# Values estimated by a neural network (not calculations)

Q: What does ML-r2SCAN with HSE06's shift give for a-Hf₂₅.₁Al₆.₂Ti₃.₁O₆₅.₆ (remark: a learned potential made the glass; this method failed a lab check)?
A: The predicted Eg (Tauc) is 4.39 eV.